Estimated by a model fitted to DFT

crystal, functional, remark, work of separation [J/m²]
lithium(110) in contact with Hf-ended strontium hafnate (101) (orthorhombic perovskite structure), ML-predicted r2SCAN+rVV10, this method failed a lab check: a work of adhesion's change between two substrates, 1.28
cubic Laves phase ScNi2(111) covered by hexagonal BaAg5(11-21), ML-predicted r2SCAN+rVV10, -, 2.32
orthorhombic scandium monosilicide (111) covered by hexagonal close-packed lutetium(10-10), ML-predicted r2SCAN+rVV10, -, 2.31
Fd-3m C(111) on F-43m InP(100), ML-predicted r2SCAN+rVV10, -, 2.57